Neither calculated nor measured, every value below is a machine-learned model's estimate of what the named method would find. Some random noise has been added.

The predicted binding energy of the complex (neutral pair from neutral constituents, positive if bound) for a defect pair of Pd substituting for Al and interstitial Ti in θ-Al₂O₃ (#12), using estimated hybrid DFT (HSE06), is 6.5 eV.
In the case of the complex formed by Bi replacing Al and an interstitial Li atom in B3 aluminium arsenide, the binding energy E_b (isolated defects minus complex) for neutral pair from neutral constituents from estimated hybrid DFT (HSE06) is 0.7 eV.
Result for Co(Zn)–Vac(O) in B4 ZnO, estimated hybrid DFT (HSE06) level, complex binding energy (> 0 is attractive) for neutral pair from neutral constituents: 0.91 eV.
The estimated hybrid DFT (HSE06) number for the pair binding energy (energy cost of separating the pair) for neutral defects of a Sc interstitial defect next to an O substitutional on N (Sc_i–O_N) in h-BN (P63/mmc) is 0.93 eV.
In estimated hybrid DFT (HSE06), the complex binding energy for neutral pair from neutral constituents (> 0 is attractive) associated with the As–Se complex (As<sub>Be</sub>–Se<sub>O</sub>) in wurtzite beryllium monoxide is 1.3 eV.
The short answer is that the estimated hybrid DFT (HSE06) pair binding energy (> 0 is attractive) for neutral defects for a defect pair of As substituting for Cd and Ag at an interstitial site in zinc-blende cadmium(II) telluride is about 0.50 eV.
We consider a complex of substitutional chlorine on the oxygen site and an interstitial niobium atom (Cl_O–Nb_i) in α-quartz GeO2, for which the estimated hybrid DFT (HSE06) binding energy (positive if they attract) (between neutral defects) is about 0.16 eV.
Method: estimated hybrid DFT (HSE06); property: binding energy (positive if they attract) (between neutral defects); structure: the W_i-Te_O complex in HfO2 (#29); value: 0.40 eV.
Evaluating the complex binding energy (sum of the two neutral formation energies minus that of the neutral pair) for a pair of adjacent defects in 1L-MoTe2 comprising the Cr-on-Te substitution and the Ru_Te substitutional defect with estimated hybrid DFT (HSE06) gives about 0.8 eV.
The estimated hybrid DFT (HSE06) functional places the E_bind for neutral defects (isolated defects minus complex) for Bi_{Sr}–N_{i} in tetragonal strontium titanate (No. 140) at 3.29 eV.
With exchange and correlation described by estimated hybrid DFT (HSE06), the binding energy (positive if they attract) (between neutral defects) for the C<sub>Zn</sub>–Mo<sub>i</sub> pair in cubic ZnTe is about 3.8 eV.
The estimated hybrid DFT (HSE06) prediction for the binding energy for neutral defects (positive means attraction) of a carbon substitutional on tin complexed with a silicon substitutional on oxygen in α-tin monoxide (P4/nmm) is about 1.8 eV.
Method: estimated hybrid DFT (HSE06); property: binding energy (cost of moving the two defects far apart, all species neutral); structure: the 1NN complex of In substituting for Te with Zr substituting for Te in 1L-MoTe2; value: 1.0 eV.
Method: estimated hybrid DFT (HSE06); property: binding energy Eb (neutral defects, isolated defects minus complex); structure: the (Nb_i–Zr_i) defect complex in sinoite (disilicon dinitride oxide); value: 1.50 eV.
Result for oxygen-site selenium complexed with beryllium-site titanium in wurtzite BeO, estimated hybrid DFT (HSE06) level, E_bind (neutral pair from neutral constituents, positive = bound): 0.26 eV.
In estimated hybrid DFT (HSE06), the E_b (neutral defects, isolated defects minus complex) associated with C on In's site next to interstitial F in bixbyite In2O3 (Ia-3) is 2.02 eV.
Checked the estimated hybrid DFT (HSE06) binding energy (positive if they attract) (between neutral defects) for a defect pair of interstitial fluorine and a boron vacancy (F_i–V_B) in zinc-blende boron nitride and got 7.1 eV.
